Estimates from a network trained on simulations (not simulated directly)

At the ML-r2SCAN level, La2O2S (P63/mmc) (at 300 K) shows an isotopically pure κph of 9.8 W/m-K.
According to ML-r2SCAN, Sr₃B₂N₄ (C2/c) (at T = 300 K) has an isotopically pure κph of 1.97 W/m-K.
At the ML-r2SCAN+U level, MgV2O5 (C2) (at 300 K) shows an isotopically pure κph of 5.6 W/m-K.
According to ML-r2SCAN+rVV10, MnGeTe₃ (P2₁/c) (at T = 300 K) has an isotopically pure κph of 0.87 W/m-K.
At the ML-r2SCAN level, Mg2TeSe (I212121) shows an isotopically pure average lattice thermal conductivity at 300 K (r2SCAN, BTE) of 9.0 W/m-K.
According to ML-r2SCAN, AsTeO4 (C2) (at 300 K) has an isotopically pure κph of 1.83 W/m-K.
At the ML-r2SCAN level, In₃O₃(AsO₄) (R3m) (at T = 300 K) shows an isotopically pure κph of 2.98 W/m-K.
At the ML-r2SCAN+rVV10 level, LiAgGa₂O₄ (I4̄) (at T = 300 K) shows an isotopically pure κph of 4.1 W/m-K.
According to ML-r2SCAN, NaAu₃₁S₁₆ (R3̄m) has an isotopically pure average lattice thermal conductivity at 300 K (r2SCAN, BTE) of 0.74 W/m-K.
According to ML-r2SCAN, RaO (P6₃/mmc) has an isotopically pure average lattice thermal conductivity at 300 K (r2SCAN, BTE) of 3.7 W/m-K.
At the ML-r2SCAN level, Sr₂TiOF₆ (Cc) (at T = 300 K) shows an isotopically pure κph of 1.43 W/m-K.
At the ML-r2SCAN level, Li₈ZrS₆ (P6₃cm) shows an isotopically pure average lattice thermal conductivity at 300 K (r2SCAN, BTE) of 3.14 W/m-K.
At the ML-r2SCAN+rVV10 level, Rb₂ZrAl₂Ga₂Cu₂S₈ (P4̄2₁m) (at T = 300 K) shows an isotopically pure κph of 1.12 W/m-K.
According to ML-r2SCAN, MnCr₂O₄ (C2/m) (at T = 300 K) has an isotopically pure κph of 21.6 W/m-K.
According to ML-r2SCAN+U, Mg₁₄FeMnO₁₆ (Pmmm) (at T = 300 K) has an isotopically pure κph of 26.2 W/m-K.
According to ML-r2SCAN, Mg₂SnAs₂ (P1) (at T = 300 K) has an isotopically pure κph of 2.01 W/m-K.
At the ML-r2SCAN level, Sr3RaRuO6 (R-3c) (at 300 K) shows an isotopically pure κph of 3.4 W/m-K.
At the ML-r2SCAN level, Er₂Ti₂O₇ (C2/m) (at T = 300 K) shows an isotopically pure κph of 5.5 W/m-K.
At the ML-r2SCAN level, C₄H₁₀N₂S (P2₁/c) (at T = 300 K) shows an isotopically pure κph of 1.44 W/m-K.
According to ML-r2SCAN, cobaltite (CoAsS) (at T = 300 K) has an isotopically pure κph of 29.0 W/m-K.
At the ML-r2SCAN level, Ba₂ZnWO₆ (P1̄) (at T = 300 K) shows an isotopically pure κph of 2.47 W/m-K.
According to ML-r2SCAN+rVV10, MgZn₂BaS₄ (I4̄2m) (temperature: 300) has an isotopically pure average lattice thermal conductivity at 300 K (r2SCAN, BTE) of 3.16 W/m-K.
At the ML-r2SCAN+rVV10 level, Sc2Si2Te3S3 (P1) shows an isotopically pure average lattice thermal conductivity at 300 K (r2SCAN, BTE) of 4.7 W/m-K.
At the ML-r2SCAN+rVV10 level, TiPtGe (F4̄3m) shows an isotopically pure average lattice thermal conductivity at 300 K (r2SCAN, BTE) of 30.1 W/m-K.